Q: What does ML-r2SCAN give for monoclinic La₃GaO₆ in Cm?
A: The G is 44 GPa.